Surrogate-model predictions

formula & space group & case & method & remark & result \\
\hline
ZnTe & F-43m & As migration by the interstitial mechanism, zinc-blende, charge -1 & ML-predicted r²SCAN & - & migration barrier 0.58 eV \\
zinc-blende InP & F-43m & Ga on P's site next to Mn on In's site & surrogate HSE & shallow levels aren't counted & charge-state transition level (0/1-) referenced to the VBM 1 eV \\
theta-aluminum(III) oxide & - & complex of Nb replacing Al and Nb replacing Al & surrogate HSE & - & binding energy (positive means attraction) for (Nb$_{Al}$–Nb$_{Al}$)$^{1-}$ from Nb$_{Al}^{1-}$ + Nb$_{Al}^{0}$ 1 eV \\
monoclinic hafnium(IV) oxide & P2$_{1}$/c & complex of the O self-interstitial and a Hf vacancy & surrogate HSE & shallow levels aren't counted & charge-state transition level (0/2-) under the CBM 3.71 eV \\
wurtzite AlN & P63mc & C on N's site next to Sb on Al's site & surrogate HSE & shallow levels aren't counted & charge-state transition level (1+/1-) referenced to the VBM 4.37 eV \\
zircon-type ZrSiO$_{4}$ & - & diffusion of interstitial C, doubly positive & ML-r²SCAN & - & migration barrier 1.83 eV \\
monoclinic ZrO2 & P21/c & Li on Zr's site next to Si on Zr's site & ML-HSE & - & binding energy (positive means attraction) for Fermi level at the conduction band minimum 0.06 eV \\
diamond cubic Si & Fd-3m & interstitial Cr next to interstitial K & ML-predicted HSE & - & binding energy (positive means attraction) for (Cr$_{i}$–K$_{i}$)$^{2+}$ from Cr$_{i}^{1+}$ + K$_{i}^{1+}$ -0.14 eV \\
low quartz (silicon(IV) oxide) & - & complex of a Na interstitial and P replacing Si & surrogate HSE & - & binding energy (positive means attraction) for (P$_{Si}$–Na$_{i}$)$^{2+}$ from P$_{Si}^{1+}$ + Na$_{i}^{1+}$ -1.29 eV \\
InGaZnO4 & P2/m & Be on Zn's site next to a vacancy of In, an ordered alloy & estimated HSE & - & binding energy (positive means attraction) for neutral pair from neutral constituents 0.18 eV \\
ordered ferroelectric hafnium zirconate & - & diffusion of interstitial Mn, singly positive & ML-r²SCAN & - & migration barrier 2 eV \\
C-type yttrium sesquioxide & - & complex of P replacing O and Nb replacing Y & ML-estimated HSE & - & binding energy (positive means attraction) for (Nb$_{Y}$–P$_{O}$)$^{7+}$ from Nb$_{Y}^{2+}$ + P$_{O}^{5+}$ -1.51 eV \\
TiSi2 & Fddd & Re migration by the vacancy mechanism, C54, on Ti's site, paired with a vacancy of Ti & ML-predicted r²SCAN & - & migration barrier 4.71 eV \\
beta-Ga2O3 & C2/m & Al on Ga's site next to N on O's site & ML-predicted HSE & - & binding energy (positive means attraction) for (Al$_{Ga}$–N$_{O}$)$^{1+}$ from Al$_{Ga}^{0}$ + N$_{O}^{1+}$ -0.15 eV \\
bulk 2H-tungsten(IV) selenide & - & diffusion of interstitial Be, net charge 0 & surrogate HSE & - & migration barrier 1.17 eV \\
beta-Si3N4 & P63/m & Ga on Si's site next to Hf on Si's site & estimated HSE & shallow levels aren't counted & charge-state transition level (1-/2-) referenced to the VBM 5.26 eV \\
orthorhombic yttrium(III) fluoride & - & diffusion of interstitial Ga, triply positive & ML-predicted r²SCAN & - & migration barrier 1.56 eV \\
wurtzite GaN & P63mc & C on N's site next to interstitial Ni & estimated HSE & - & binding energy (positive means attraction) for (C$_{N}$–Ni$_{i}$)$^{1+}$ from C$_{N}^{1-}$ + Ni$_{i}^{2+}$ 1.8 eV \\
4H-SiC & P63mc & In on C's site next to Mg on Si's site & ML-HSE & - & binding energy (positive means attraction) for Fermi level at the conduction band minimum -0.97 eV \\
GaAs & F-43m & Nb migration by the interstitial mechanism, zinc-blende, charge +5 & ML-r²SCAN & - & migration barrier 2.33 eV \\
bixbyite diindium trioxide & - & complex of a C interstitial and Ag replacing In & ML-predicted HSE & - & binding energy (positive means attraction) for neutral pair from neutral constituents 5.06 eV \\
bixbyite scandium sesquioxide & - & V$_{O}$-mediated S$_{O}$ diffusion, doubly positive & ML-r²SCAN & - & migration barrier 2.06 eV \\
diamond (carbon) & - & complex of a K interstitial and Ge at a substitutional site & ML-estimated HSE & shallow levels aren't counted & charge-state transition level (1+/1-) referenced to the VBM 5.26 eV \\
rutile SnO2 & P42/mnm & Hf on Sn's site next to N on O's site & surrogate HSE & - & binding energy (positive means attraction) for Fermi level at the conduction band minimum -0.13 eV \\
rutile TiO2 & P42/mnm & In on Ti's site next to interstitial Mn & estimated HSE & shallow levels aren't counted & charge-state transition level (2+/1+) referenced to the VBM 1.62 eV \\
rhombohedral yttrium oxide fluoride & - & diffusion of interstitial Be, doubly positive & ML-predicted HSE & - & migration barrier 1.13 eV \\
wurtzite BeO & P63mc & interstitial Cl next to interstitial Li & estimated HSE & shallow levels aren't counted & charge-state transition level (2+/1+) referenced to the VBM 4.28 eV \\
hexagonal La2O3 & P-3m1 & Y on La's site next to interstitial Cr & estimated HSE & - & binding energy (positive means attraction) for neutral pair from neutral constituents 0.28 eV \\
zinc-blende ZnS & - & diffusion of interstitial Se, net charge 0 & ML-estimated r²SCAN & - & migration barrier 0.72 eV \\
fluorite calcium difluoride & - & complex of a F vacancy and Mo replacing Ca & ML-estimated HSE & - & binding energy (positive means attraction) for (Mo$_{Ca}$–V$_{F}$)$^{3+}$ from Mo$_{Ca}^{2+}$ + V$_{F}^{1+}$ -0.9 eV \\
aluminium arsenide (AlAs) & - & complex of a K interstitial and Hf replacing Al & surrogate HSE & shallow levels aren't counted & charge-state transition level (1+/0) referenced to the VBM 2.01 eV \\